Estimates, from a fitted model

For each compound: ML-estimated enthalpy of formation [eV/atom]; ML-estimated atomic volume [Å^3]; ML-estimated bulk modulus [GPa]; ML-estimated temperature of fusion [K]
Rb2PdBr4: -1.41, 37.0, 12.1, 738
ScAl2Ag: -0.43, 17.74, 91, 1382
Lu2Tl12Te2SeO14: -1.31, 20.3, 33.8, 945
SrGeN2: -0.79, 14.65, 115, 1807
Ga3Al4: -0.02, 17.93, 69, 532
EuCd2: -0.37, 27.7, 38.0, 1002
Cu0.75Ni0.25AsO5.5H4: -1.16, 9.65, 45.6, 775
Yb5Ga3: -0.50, 27.4, 40.6, 1092
LaIr2Pt: -0.67, 18.57, 182, 2067
Tl3P: -0.03, 27.3, 26.3, 625
Cs2Sn0.99In0.02I5.98: -1.06, 44.3, 10.4, 722
Zn2CuBr6: -0.91, 28.4, 15.4, 642
LuRuO3: -2.48, 11.22, 196, 1946
NH4Cr(SO4)2: -1.30, 10.59, 32.4, 703
P2S3: -0.25, 23.1, 13.7, 576
Rb2TeBr4.12Cl1.88: -1.24, 33.6, 15.2, 879